Crystal, Symmetry, Functional, ε2 at 633 nm
HfNbAg4, P4/mmm, ML-DFT-r2SCAN, 16.5
MoCo2Ge2, P4/mbm, ML-DFT-r2SCAN, 21.2
ScTaRhGa, P4mm, ML-DFT-r2SCAN, 23.0
Pu6RuN, P-1, ML-DFT-r2SCAN, 26.3